Surrogate-model predictions

When a Be–vacancy defect pair (Be_i–V_O) in theta-alumina is calculated with ML-predicted HSE06 (remark: shallow levels aren't counted), the Ec − ε(4+/2+) is 4.47 eV.